Estimates for ideal, clean interfaces

crystal  theory  remark  ideal work of separation (W_sep) [J/m²]
P-3m1 Ta2C(0001) on Fm-3m LaMg3(110)  ML-predicted r²SCAN+rVV10  -  3.06
lead chloride (100) (Pnma) with a ruthenium aluminide (110) (Pm3̄m) overlayer  ML-predicted r²SCAN+rVV10  this method failed a lab check: work of separation  0.88
pentatantalum trisilicide (110) (I4/mcm) with a gold(110) (Fm3̄m) overlayer  ML-predicted r²SCAN+rVV10  -  3.84
neodymium gallate (100) (Pnma) with a Zr₅Ge₃(101̄0) (P6₃/mcm) overlayer  ML-predicted r²SCAN+rVV10  this method failed a lab check: work of separation  2.98